Estimates, from a fitted model

# ML-estimated band gap energy [eV]; ML-estimated Debye temperature [K]
MnPO3F | 6.10 470
Ba2CdTe0.11Se0.89O6 | 3.10 370
Ho2Te3 | 0.95 190
MgH3C2SN3Cl2 | 4.97 270
ErIn3S1.2Se4.8 | 1.36 210
W4Nb4Li2O25 [C2/c] | 3.31 390
Al0.18In0.82As | 0.79 260
Ba2MgW0.96Mo0.04O6 [I4/m] | 3.38 420